amorphous Zr-Si-Sr-O (cation ratio Zr:Si:Sr = 55:31:14) by ML-r2SCAN+rVV10 (remark: a learned potential made the glass) → ρ 4.34 g/cm³
junction between β-Al$_{0.5}$In$_{0.25}$Ga$_{1.25}$O$_3$ and β-Al$_{0.5}$Ga$_{1.5}$O$_3$, strained to β-AlGaO$_3$ (001) by an ML model of a dielectric-dependent hybrid with spin–orbit coupling (remark: this method failed a lab check) → CBO (β-Al$_{0.5}$Ga$_{1.5}$O$_3$ relative to β-Al$_{0.5}$In$_{0.25}$Ga$_{1.25}$O$_3$) 0.28 eV
BaSr$_2$Sb$_{12}$F$_6$ (space group Fddd) by ML-r2SCAN (remark: without LO-TO splitting) → ω$_{max}$(Γ) 314 cm⁻¹
CoAl(110)/HfSi$_2$(111) (C49 structure) by ML-r2SCAN+rVV10 (remark: this method failed a lab check) → W$_{sep}$ 3.11 J m⁻²
CrPaP2N6 (space group C2/c) by ML-HSE06 → estimated E$_g$ 1.77 eV
monoclinic SrNb$_2$O$_6$(010) covered by cubic FeNi$_3$(110) by ML-r2SCAN+rVV10 (remark: this method failed a lab check) → W$_{sep}$ 1.59 J m⁻²
amorphous Nb71Ba18Al11 oxynitride with 7% N by ML-r2SCAN+rVV10 (remark: a learned potential made the glass) → elastic modulus 70 GPa
Na$_9$AcGe$_2$Bi$_2$Se$_{13}$ (space group C2/c) by ML-r2SCAN+rVV10 → electron effective mass 0.73 m_0
Ra$_9$V$_2$Zn$_3$Te$_{18}$ (space group Fmm2) by ML-r2SCAN → electronic part of the relative permittivity (ε$_{el}$) 7.86
Ra$_3$SiO$_5$ (space group I4/mcm) by ML-r2SCAN → electron effective mass 0.46 m_0
amorphous Si$_{28.4}$Ta$_{6.2}$O$_{50.9}$N$_{14.4}$ by ML-r2SCAN (remark: a learned potential made the glass) → estimated E$_g$ including tail states 2.57 eV
junction between β-AlGaO$_3$ and β-Al$_{0.75}$In$_{0.5}$Ga$_{0.75}$O$_3$, strained to β-Al$_{0.5}$In$_{0.5}$GaO$_3$ (001) by an ML model of a dielectric-dependent hybrid with spin–orbit coupling (remark: this method failed a lab check) → CBO (β-Al$_{0.75}$In$_{0.5}$Ga$_{0.75}$O$_3$ relative to β-AlGaO$_3$) -0.66 eV
C$_{13}$H$_{15}$Cl$_4$NO$_4$ (space group P2$_1$) by ML-r2SCAN+rVV10 → formation energy from the elements -0.32 eV atom⁻¹
orthorhombic PaAlKN3 (space group Cmcm) by ML-r2SCANh → formation energy from the elements -1.36 eV atom⁻¹
YGa/InGaP$_2$(110) metal-semiconductor junction by ML-r2SCAN with HSE06 band edges (remark: this method failed a lab check) → n-type SBH 0.66 eV
Zr$_5$Sn$_4$O$_{15}$ (space group P$\bar{1}$), (001) surface by ML-r2SCAN+U → surface energy per unit area 0.46 J m⁻²